Estimates, from a fitted model

# ML-estimated ΔH_f [eV/atom]; ML-estimated melting point [K]; ML-estimated Debye temperature Θ_D [K]
H₂NNaO₃: -0.9, 490, 320
Ce₂Li₃P: -0.60, 1100, 250
Ag₉Ce₅C₂: -0.26, 1200, 170
Fm3̄c Ga₁₃La: -0.21, 730, 290
P3̄m1 In₂TeO₂: -1.4, 1400, 240
CdNd₂S₄: -1.9, 1700, 240
KBrF₂: -1.8, 500, 190
IrNi: 0.02, 2000, 390